Estimated by a model fitted to DFT

{"formula": "ZnSe", "sg": "F-43m", "case": "S migration by the vacancy mechanism, zinc-blende, on Se's site, paired with a vacancy of Se, charge 0", "xc": "ML-predicted HSE06", "migration barrier [eV]": 2.26}
{"formula": "indium(III) oxide", "sg": "Ia-3", "case": "H diffusing interstitially, bixbyite, 1+ charge state", "xc": "surrogate r2SCAN", "migration barrier [eV]": 0.93}
{"formula": "zinc telluride", "case": "H diffusing interstitially, 1+ charge state", "xc": "ML-r2SCAN", "migration barrier [eV]": 0.48}
{"formula": "hafnia", "sg": "P2_1/c", "case": "Co diffusing interstitially, monoclinic, 1+ charge state", "xc": "ML-estimated r2SCAN", "migration barrier [eV]": 3.08}
{"formula": "ZrO2", "sg": "P21/c", "case": "Na migration by the interstitial mechanism, monoclinic, charge +1", "xc": "ML-estimated HSE06", "migration barrier [eV]": 2.29}
{"formula": "yttrium oxyfluoride", "sg": "R-3m", "case": "I diffusing interstitially, rhombohedral, 1+ charge state", "xc": "ML-r2SCAN", "migration barrier [eV]": 1.29}
{"formula": "silicon carbide", "sg": "F-43m", "case": "Co diffusing interstitially, 3C, 2+ charge state", "xc": "ML-estimated r2SCAN", "migration barrier [eV]": 2.57}
{"formula": "yttria", "sg": "Ia-3", "case": "Hf diffusing interstitially, bixbyite, 2+ charge state", "xc": "estimated r2SCAN", "migration barrier [eV]": 2.06}
{"formula": "boron arsenide", "sg": "F-43m", "case": "Br diffusing interstitially, zinc-blende, 3+ charge state", "xc": "surrogate r2SCAN", "migration barrier [eV]": 2.34}
{"formula": "gallium(III) phosphide", "case": "Hf diffusing interstitially, 4+ charge state", "xc": "ML-r2SCAN", "migration barrier [eV]": 2.28}
{"formula": "aluminum arsenide", "case": "Bi diffusing interstitially, 1+ charge state", "xc": "ML-predicted r2SCAN", "migration barrier [eV]": 1.17}
{"formula": "Cu2O", "sg": "Pn-3m", "case": "Zr migration by the interstitial mechanism, cuprite, charge +4", "xc": "ML-r2SCAN", "migration barrier [eV]": 1.05}
{"formula": "gallium(III) arsenide", "case": "Ta diffusing interstitially, 2+ charge state", "xc": "surrogate HSE06", "migration barrier [eV]": 1.9}
{"formula": "disilicon dinitride oxide", "sg": "Cmc2_1", "case": "migration of the Cl_{N}–V_{N} pair, orthorhombic, 1- charge state", "xc": "ML-predicted r2SCAN", "migration barrier [eV]": 4.53}
{"formula": "titania", "sg": "I4_1/amd", "case": "Fe diffusing interstitially, anatase, 4+ charge state", "xc": "ML-predicted HSE06", "migration barrier [eV]": 1.04}
{"formula": "cadmium telluride", "case": "Ti diffusing interstitially, 2+ charge state", "xc": "ML-estimated HSE06", "migration barrier [eV]": 1.05}